formula & symmetry & method & refractive index in the long-wavelength limit \\
\hline
Te$_{13}$Al$_{4}$Sb$_{2}$Ge$_{2}$O$_{28}$ & #12 & ML-r2SCAN+U shifted to the HSE06 gap & 2.20 \\
Np2OF8 & Immm & ML-r2SCAN+rVV10 shifted to the HSE06 gap & 1.62 \\
Mg$_{2}$HgTe$_{3}$ & #8 & ML-r2SCAN+rVV10 shifted to the HSE06 gap & 2.61 \\
RbH$_{3}$Sb$_{4}$O$_{12}$ & #1 & ML-r2SCAN shifted to the HSE06 gap & 1.77 \\
Zn$_{8}$H$_{6}$BF$_{2}$N & #2 & ML-r2SCAN+rVV10 shifted to the HSE06 gap & 2.40 \\
CsPaGeO$_{5}$ & #15 & ML-r2SCAN shifted to the HSE06 gap & 1.80 \\
rubidium potassium cadmium fluoride (RbK2CdF5) & Immm, orthorhombic & ML-r2SCAN shifted to the HSE06 gap & 1.430 \\
LuGaF$_{6}$ & #148 & ML-r2SCAN shifted to the HSE06 gap & 1.426 \\
Rb$_{4}$Ce$_{2}$In$_{2}$Mo$_{9}$O$_{36}$ & #166 & ML-r2SCAN shifted to the HSE06 gap & 1.85 \\
potassium silver cadmium fluoride (K2AgCdF6) & I4/mmm, tetragonal & ML-r2SCAN shifted to the HSE06 gap & 1.66 \\
SrLi2P4O12 & P4/nbm & ML-r2SCAN shifted to the HSE06 gap & 1.574 \\
Ba$_{4}$PdO$_{6}$ & #167 & ML-r2SCAN shifted to the HSE06 gap & 2.18 \\
TlThO2Br & P21/m & ML-r2SCAN+rVV10 shifted to the HSE06 gap & 2.08 \\
Li3FeS(As2O7)2 & P-1 & ML-r2SCAN+U shifted to the HSE06 gap & 1.75 \\
Li$_{2}$MgCoV$_{2}$O$_{8}$ & #15 & ML-r2SCAN+U shifted to the HSE06 gap & 2.06 \\
C$_{19}$H$_{13}$BCl$_{2}$Se$_{2}$O$_{2}$ & #9 & ML-r2SCAN+rVV10 shifted to the HSE06 gap & 1.93 \\
CsKWSe4 & P21/m & ML-r2SCAN+rVV10 shifted to the HSE06 gap & 2.37 \\
Si$_{32}$H$_{22}$F$_{2}$N$_{6}$NiS$_{4}$ & #2 & ML-r2SCAN+rVV10 shifted to the HSE06 gap & 2.41 \\
Fr$_{3}$Cs$_{2}$KCo$_{2}$H$_{12}$ & #1 & ML-r2SCAN shifted to the HSE06 gap & 1.76 \\
AlMoO$_{4}$F & #12 & ML-r2SCAN shifted to the HSE06 gap & 1.82 \\
K$_{2}$Sn$_{6}$P$_{5}$Cl$_{3}$O$_{18}$ & #11 & ML-r2SCAN shifted to the HSE06 gap + spin-orbit coupling & 1.88 \\
K3LiNp2S6 & C2/m & ML-r2SCAN+rVV10 shifted to the HSE06 gap & 2.15 \\
C$_{33}$H$_{34}$BRbN$_{2}$O$_{6}$ & #1 & ML-r2SCAN+rVV10 shifted to the HSE06 gap & 1.71 \\
CsAgBaBr$_{4}$ & #11 & ML-r2SCAN+rVV10 shifted to the HSE06 gap & 1.82 \\
NH$_{4}$Sn(HPO$_{4}$)F & #62 & ML-r2SCAN+rVV10 shifted to the HSE06 gap & 1.72 \\
La2Ti3O9 & I23 & ML-r2SCAN shifted to the HSE06 gap & 2.22 \\
MgUCl6 & C2 & ML-r2SCAN+rVV10 shifted to the HSE06 gap & 1.76 \\
Cu$_{3}$CeNp$_{2}$Te$_{6}$ & #12 & ML-r2SCAN shifted to the HSE06 gap & 3.30 \\
K$_{2}$BiO$_{3}$ & #34 & ML-r2SCAN shifted to the HSE06 gap & 1.96 \\
BaAg$_{2}$P$_{4}$O$_{12}$ & #125 & ML-r2SCAN shifted to the HSE06 gap & 1.66 \\
CsAcLa$_{2}$SbTe$_{2}$As & #1 & ML-r2SCAN+rVV10 shifted to the HSE06 gap & 2.85 \\
V12Ga2WSe3S21 & P2 & ML-r2SCAN shifted to the HSE06 gap & 3.38 \\